Estimates, from a fitted model

For each compound: ML-estimated atomic volume Ω [Å³]; ML-estimated incompressibility [gigapascals]; ML-estimated highest Raman-active frequency [cm⁻¹]; ML-estimated tensile modulus [GPa]; ML-estimated Debye temperature θ_D [K]
Sr₂Co₂Se₂O₁₁ = 12.67 100 786 120 410
Ta2Si4H10Cl8O3 = 17.72 10 2529 15 180
Cs₃Yb₃Ag₆Te₂O₁₅ = 16.34 75 687 77 250
Al₂Cu₇Au₄ = 13.81 150 292 120 250
Tm₄Zr₂Co = 25.2 58 198 63 180
Ca₀.₉₉₅₅Pr₀.₀₀₃Sn₀.₂Zr₀.₈O₃ = 12.81 160 753 210 580
Cs₂NaCuF₆ = 16.60 36 510 48 260
Cu₀.₇₅Al₁.₂₅Se₁.₉ = 22.1 58 404 65 270